Surrogate-model predictions

crystal; theory; remark; work per unit area to separate the interface into two free surfaces [J m-2]
RuTe₂(100) (Pa-3) covered by ScPtSb(100) (F-43m); surrogate r2SCAN+rVV10; -; 1.53
BiOBr(001) (P4/nmm) covered by MoSi₂(001) (I4/mmm); surrogate r2SCAN+rVV10; this method failed a lab check: work of separation; 0.39
R3m NiS(10-11) on Fd-3m ScNi2(111); surrogate r2SCAN+rVV10; -; 3.57
R-3m BaTiF6(10-10) on Fm-3m RbBr(110); surrogate r2SCAN+rVV10; -; 0.36
I-43d Y2C3(100) on I41/a BaWO4(001); surrogate r2SCAN+rVV10; this method failed a lab check: work of separation; 1.01
FeAl₆(001) (Cmcm) covered by Bi₄Se₃(0001) (R-3m); surrogate r2SCAN+rVV10; -; 1.08
PdSb₂(110) (Pa-3) covered by MoSi₂(001) (I4/mmm); surrogate r2SCAN+rVV10; -; 2.11
AgAuF₄(100) (I4/mcm) covered by Ni₃S₂(10-11) (R32); surrogate r2SCAN+rVV10; this method failed a lab check: work of separation; 0.73